Estimated by a model fitted to DFT

Compound  Functional  Remark  Ideal work of separation [J/m^2]
Pnma Co$_2$Si (001) on a Pmn2$_1$ WTe$_2$ (001) substrate  estimated r2SCAN+rVV10  -  1.02
Fddd TiGe$_2$ (111) on a P6$_3$/mmc BaAgSb (10-10) substrate  estimated r2SCAN+rVV10  this method failed a lab check: work of separation  1.14
Pt(001) on TiAl-ended Ti3AlN(111) (antiperovskite structure)  estimated r2SCAN+rVV10  this method has passed no lab check, and failed one on pairs that react  6.04
P6$_3$/mmc Ti (0001) on a P-3m1 PtSe$_2$ (0001) substrate  estimated r2SCAN+rVV10  -  2.56
P4/mmm FePt (001) on a P6$_3$/mmc PtSn (10-11) substrate  estimated r2SCAN+rVV10  -  3.24
Pm-3m HoHg (110) on a C2/c Pd$_5$B$_2$ (100) substrate  estimated r2SCAN+rVV10  -  3.29
Fm-3m Al (100) on an I4/mcm W$_2$B (211) substrate  estimated r2SCAN+rVV10  -  3.82
P63/mmc Zr(0001) on Fm-3m Mg2Sn(110)  estimated r2SCAN+rVV10  this method failed a lab check: work of separation  2.13